formula	symmetry	functional	remark	d ln M/d ln V
Ca3LaMn8	R3m	ML-r²SCAN	-	0.5
Co2Th	Fd-3m	ML-r²SCAN	-	3.3
Mo4Co5Ti	P4/mmm	ML-r²SCAN	-	1.8
Ba2Ni2Pd	R-3m	ML-r2SCAN+rVV10	-	0.0
CrMnY2SiGe	Pmmm	ML-r²SCAN	-	0.6
FeAu4Pt3	P2/m	ML-r²SCAN	-	0.3
Cu2Ge3O12	R-3	ML-r2SCAN+U	-	0.2
Y2InFeGe4Pt2	I-4m2	ML-r²SCAN	-	1.0
SnGa2Pt2NiTi3	Amm2	ML-r²SCAN	-	2.3
Mn2Ca2P2N	C2/m	ML-r²SCAN	-	0.8
Cd4CrSbTe2S3	P4/n	ML-r²SCAN	-	0.3
FeCuIn6	P4/mmm	ML-r²SCAN	-	1.0
NiCaO2	P21/m	ML-r²SCAN	-	0.1
Rh9Os2Ni4Al3	R-3	ML-r²SCAN	-	3.6
FeC3O8	R-3m	ML-r2SCAN+U+rVV10	-	0.0
Cr2CuPbBa2F14	C2/c	ML-r2SCAN+U	-	0.0
Ni3YB	Pm-3m	ML-r²SCAN	-	4.8
ZrRu4Lu	Cmmm	ML-r²SCAN	-	6.3
RuHo3B7	Cmcm	ML-r²SCAN	4f moments left out	1.9
MnBeTeSe	R3m	ML-r2SCAN+rVV10	-	0.2
Pd8Co4Sc	I4/mmm	ML-r²SCAN	-	0.3
In3GaFe5Cu	P-62m	ML-r²SCAN	-	0.7
In4SrCuS8	R3m	ML-r²SCAN	-	0.4
CoAu5	P-62m	ML-r²SCAN	-	0.4
Fe9Zn4Ti12Mg17Sr6	Pmmm	ML-r²SCAN	-	1.3
CrAs3Ge8	Pmmm	ML-r2SCAN+rVV10	-	0.8
NiGeTe2	P4/mmm	ML-r2SCAN+rVV10	-	4.2
RaAg2MnV2O8	P-3	ML-r2SCAN+U	-	0.0
In2IrY6	P-62m	ML-r²SCAN	-	-0.1
Ga2Ir3W	P4/mmm	ML-r²SCAN	-	4.8
V12Hf4Cs3O36	Cm	ML-r2SCAN+U	-	0.1
NiZrScSi2	C2/m	ML-r²SCAN	-	1.1